Sr$_{3}$Mn$_{3}$AlAg$_{4}$ (P4$_{3}$32) was studied in ML-DFT-r2SCAN, where its imaginary dielectric function ε$_{2}$ (interband only) at 1 eV equals 34.1.
Mg$_{2}$Rh (I4/mmm) was studied in ML-DFT-r2SCAN, where its imaginary dielectric function ε$_{2}$ (interband only) at 1 eV equals 21.1.
Within ML-DFT-r2SCAN, VTi$_{2}$Pt$_{9}$ (P4/mmm) is found to have an imaginary dielectric function ε$_{2}$ (interband only) at 1 eV of 35.8.
Within ML-DFT-r2SCAN, ScMgNiAl (Pmma) is found to have an imaginary dielectric function ε$_{2}$ (interband only) at 1 eV of 35.3.
Within ML-DFT-r2SCAN, LaTmAgCu (C2/m) is found to have an imaginary dielectric function ε$_{2}$ (interband only) at 1 eV of 42.4.
Within ML-DFT-r2SCAN, Sc$_{3}$RhGe$_{2}$Al$_{3}$ (P$\bar{6}$2m) is found to have an imaginary dielectric function ε$_{2}$ (interband only) at 1 eV of 17.3.
Within ML-r2SCAN+rVV10, Sn6Nb5S16 (Cm) is found to have an imaginary dielectric function ε$_{2}$ (interband only) at 1 eV of 4.27.
Y$_{3}$Ga$_{3}$Sn$_{14}$Pd$_{10}$Pt$_{3}$ (Pnma) was studied in ML-DFT-r2SCAN, where its imaginary dielectric function ε$_{2}$ (interband only) at 1 eV equals 35.3.
Within ML-DFT-r2SCAN, Y$_{6}$Ga$_{5}$Ru$_{2}$Pt$_{5}$ (P4/mmm) is found to have an imaginary dielectric function ε$_{2}$ (interband only) at 1 eV of 28.1.
HfCaMn$_{2}$ (P4/mmm) was studied in ML-DFT-r2SCAN, where its imaginary dielectric function ε$_{2}$ (interband only) at 1 eV equals 26.9.
SrCaNi$_{8}$Bi$_{2}$ (F$\bar{4}$3m) was studied in ML-DFT-r2SCAN, where its imaginary dielectric function ε$_{2}$ (interband only) at 1 eV equals 46.2.
Ge$_{2}$Te (Pmmn) was studied in ML-r2SCAN+rVV10, where its imaginary dielectric function ε$_{2}$ (interband only) at 1 eV equals 13.3.